At the ML-DFT (r2SCAN) level, Mg3TiGa2In3 [P-62m] shows an interband ε2 (1 eV) of 48.8.
At the ML-DFT (r2SCAN) level, Co6MgNi5 [Immm] shows an interband ε2 (1 eV) of 39.5.
At the ML-DFT (r2SCAN) level, Ti2GaSi [P21/m] shows an interband ε2 (1 eV) of 26.8.
According to ML-DFT (r2SCAN), DyMnAl [R3] has an interband ε2 (1 eV) of 38.3.
At the ML-DFT (r2SCAN) level, V4SiNiBAu [Pm] shows an interband ε2 (1 eV) of 41.3.
According to ML-DFT (r2SCAN), NaMgIr4 [F-43m] has an interband ε2 (1 eV) of 50.6.
At the ML-DFT (r2SCAN) level, LaMg2Mn12Ni2Sb2 [P3m1] shows an interband ε2 (1 eV) of 40.6.
At the ML-DFT (r2SCAN) level, La5Hf3Sc3Si5Rh [R-3] shows an interband ε2 (1 eV) of 28.4.
At the ML-DFT (r2SCAN) level, IrCoRh2 [P4/mmm] shows an interband ε2 (1 eV) of 88.
According to ML-DFT (r2SCAN), ZrZnGa4NiAu7 [Imm2] has an interband ε2 (1 eV) of 53.3.
According to ML-DFT (r2SCAN), Y2Rh2V3 [C2/m] has an interband ε2 (1 eV) of 39.8.
According to ML-DFT (r2SCAN), Sr3Mg2Si5Pd3Au2 [P2/c] has an interband ε2 (1 eV) of 25.2.
At the ML-DFT (r2SCAN) level, SrPt2InSb [P21/m] shows an interband ε2 (1 eV) of 27.2.
At the ML-DFT (r2SCAN) level, AlAg3Pd14Au2 [P3m1] shows an interband ε2 (1 eV) of 36.1.
At the ML-r²SCAN+rVV10 level, Mg2AgTe6 [C2/m] shows an interband ε2 (1 eV) of 17.1.
At the ML-DFT (r2SCAN) level, Nb2Sb2Se [P21/m] shows an interband ε2 (1 eV) of 20.0.
At the ML-DFT (r2SCAN) level, Mg2ZrIn2Ga5 [P4/mmm] shows an interband ε2 (1 eV) of 63.
At the ML-DFT (r2SCAN) level, NiSc2Al4 [I4/mmm] shows an interband ε2 (1 eV) of 27.0.
At the ML-DFT (r2SCAN) level, ZnAl5 [I4/mcm] shows an interband ε2 (1 eV) of 49.5.
According to ML-r²SCAN+rVV10, SrLa2Se3 [P-3m1] has an interband ε2 (1 eV) of 8.3.
At the ML-DFT (r2SCAN) level, ScAg2 [Cmcm] shows an interband ε2 (1 eV) of 18.0.
According to ML-DFT (r2SCAN), Ti4CuMn2 [Cmmm] has an interband ε2 (1 eV) of 36.4.
At the ML-DFT (r2SCAN) level, ZrNi2Si [P3m1] shows an interband ε2 (1 eV) of 23.3.
According to ML-DFT (r2SCAN), Ga3Al2PdSi3 [C2] has an interband ε2 (1 eV) of 44.6.